Q: What does ML-r²SCAN+rVV10 give for ZnTe(110) [F-43m] on top of CuInS2(110) [I-42d]?
A: The shortest nearest-neighbour distance across the interface is 2.34 Å.